Q: What does ML-r2SCAN+rVV10 give for C6Cl2F4 in P21/c?
A: The hole effective mass mp* is 5 m_e.

Task: estimate the ML-r2SCAN+rVV10 with HSE06 band edges result for Pnma Sb2Se3(100) on Fddd SrN6(011), fit 3.
Answer: hole barrier from Sb₂Se₃ into SrN₆ 1.5 eV

Task: estimate the ML-DFT (r2SCAN) result for a film of HfTl on a-HfO₂, interfacial oxygen 2 nm⁻² (remark: a learned potential made the glass; this method failed a lab check).
Answer: effective work function of the metal on the dielectric 3.7 eV

Q: What does ML-r2SCAN+rVV10 give for nitrosonium hexafluorophosphate in P2₁/m?
A: The predicted band gap is 2.9 eV.

Task: estimate the ML-HSE06 with spin–orbit coupling result for the GaSb₀.₆₈₇₅As₀.₃₁₂₅/In₀.₆₈₇₅Ga₀.₃₁₂₅As₀.₅P₀.₅ heterojunction, strained to In₀.₂₅Al₀.₇₅As (001) (remark: this method failed a lab check).
Answer: electron barrier from GaAs₀.₃₁₂₅Sb₀.₆₈₇₅ into In₀.₆₈₇₅Ga₀.₃₁₂₅As₀.₅P₀.₅ -0.5 eV

Task: estimate the ML-DFT (r2SCAN) result for amorphous Co69B23Ta8 (remark: a learned potential made the glass; the modulus is about 15% above a fully relaxed glass's).
Answer: elastic modulus (E) 196 GPa

Q: What does ML-r2SCAN+rVV10 give for a (001)-oriented Fe₅H₈ON₂F₄ surface in C2/c?
A: The specific surface energy is 0.4 J/m2.

Task: estimate the ML-r2SCAN+rVV10 result for ZrTe₃ (2L) (remark: this method failed a lab check).
Answer: ideal work of separation 0.38 J/m2

Task: estimate the ML-r2SCAN+rVV10 result for a (001)-oriented Sr₃OSb₄ surface in I4/mmm.
Answer: specific surface energy 0.5 J/m2

Q: What does ML-r2SCAN+rVV10 give for ordered Zr₀.₂₅Ti₀.₇₅Se₂ in R3̄m?
A: The predicted band gap is 0.0 eV.

Q: What does ML-DFT (r2SCAN) give for a (201̄)-oriented CoPd₃Te₈ surface in C2/m?
A: The work function Φ is 4.9 eV.

Q: What does ML-DFT (r2SCAN) give for SiB3N4 in R-3m?
A: The E_f is -1.1 eV/atom.